Learned estimates of DFT results for materials that may not exist (not simulated directly):

## RbGaTl4 (Cmcm)
ML-r²SCAN results
G: 8 GPa